These calculated values have been blurred a little, so none is exact

[approximate HSE06] monoclinic HfO₂, nitrogen at an interstitial site paired with nitrogen at an interstitial site (Nᵢ–Nᵢ) (remark: N_i can rearrange into a lower defect): binding energy (positive if they attract) (N_i(+2) + N_i(+2) → N_i–N_i(+4)) = 0.33 eV
[approximate HSE06] GaN, sulfur atom occupying a nitrogen lattice site paired with the nitrogen self-interstitial (S_N–Nᵢ): binding energy (positive if they attract) (Fermi level at mid-gap) = -0.22 eV